{"compound": "Ga₂Si₄O₈(O₂)", "space_group": "Pnnm", "method": "ML-r²SCAN", "predicted slope of E_g versus the natural logarithm of volume [eV]": -0.20}
{"compound": "CaHfTeO₆", "space_group": "C2/m", "method": "ML-r²SCAN", "predicted slope of E_g versus the natural logarithm of volume [eV]": -3.33}
{"compound": "Pr₂MgO₄", "space_group": "I4/mmm", "method": "ML-r2SCAN+U", "remark": "4f levels left out", "predicted slope of E_g versus the natural logarithm of volume [eV]": 1.85}
{"compound": "LaPtF₇", "space_group": "P2₁/c", "method": "ML-r²SCAN", "predicted slope of E_g versus the natural logarithm of volume [eV]": -1.41}